Estimates for ideal, clean interfaces

Formula & Theory & Remark & Result \\
\hline
cubic CaF$_{2}$(110)/hexagonal LiO(11$\bar{2}$0) interface & estimated r2SCAN+rVV10 & - & ideal work of separation (W$_{sep}$) 1.1 J m-2 \\
olivine-type BeAl$_{2}$O$_{4}$(100)/Sn(100) interface & estimated r2SCAN+rVV10 & this method failed a lab check: a work of adhesion's change between two substrates & separation work 0.9 J m-2 \\
cubic ScAl$_{3}$(100)/cubic HoTe(100) interface & estimated r2SCAN+rVV10 & - & ideal work of separation (W$_{sep}$) 1.3 J m-2 \\
HfO$_{2}$(010) [Pbca]/cubic ZrO$_{2}$(110) interface & estimated r2SCAN+rVV10 & - & ideal work of separation (W$_{sep}$) 2.3 J m-2 \\
rhombohedral PdCoO$_{2}$(0001)/tetragonal Bi$_{2}$O$_{2}$Se(101) interface & estimated r2SCAN+rVV10 & this method failed a lab check: work of separation & ideal work of separation (W$_{sep}$) 2.2 J m-2 \\
P63/mcm Sc5Ge3(10-10) on F-43m GaAs(110) & estimated r2SCAN+rVV10 & this method failed a lab check: work of separation & ideal work of separation (W$_{sep}$) 2.1 J m-2 \\
orthorhombic DyCl$_{3}$(010)/cubic Cu$_{3}$TaTe$_{4}$(110) interface & estimated r2SCAN+rVV10 & - & ideal work of separation (W$_{sep}$) 0.3 J m-2 \\
orthorhombic TiSi(001)/orthorhombic WTe$_{2}$(001) interface & estimated r2SCAN+rVV10 & - & ideal work of separation (W$_{sep}$) 0.9 J m-2 \\
trigonal Ti$_{2}$O(0001)/trigonal NiTe$_{2}$(0001) interface & estimated r2SCAN+rVV10 & - & ideal work of separation (W$_{sep}$) 2.7 J m-2 \\
trigonal Ni$_{2}$In$_{3}$(10$\bar{1}$0)/orthorhombic Fe$_{3}$C(010) interface & estimated r2SCAN+rVV10 & - & ideal work of separation (W$_{sep}$) 3.9 J m-2 \\
cubic Sc$_{4}$C$_{3}$(100)/trigonal CaMg$_{2}$As$_{2}$(0001) interface & estimated r2SCAN+rVV10 & - & ideal work of separation (W$_{sep}$) 1.3 J m-2 \\
Pnma NiSi(001) on C2/c SrAl4O7(110) & estimated r2SCAN+rVV10 & this method failed a lab check: work of separation & ideal work of separation (W$_{sep}$) 1.8 J m-2 \\
orthorhombic PtSi(100)/TaN(11$\bar{2}$0) [P$\bar{6}$2m] interface & estimated r2SCAN+rVV10 & - & ideal work of separation (W$_{sep}$) 2 J m-2 \\
hexagonal NiSb(0001)/hexagonal MoSe$_{2}$(0001) interface & estimated r2SCAN+rVV10 & this method failed a lab check: work of separation & ideal work of separation (W$_{sep}$) 1.3 J m-2 \\
rhombohedral HgIn(10$\bar{1}$4)/tetragonal TaNi$_{2}$(001) interface & estimated r2SCAN+rVV10 & - & ideal work of separation (W$_{sep}$) 2.9 J m-2 \\
Fm-3m NbN(100) on P-1 HfZrO4(001) [baddeleyite (001)] & estimated r2SCAN+rVV10 & this method failed a lab check: work of separation & ideal work of separation (W$_{sep}$) 1.8 J m-2 \\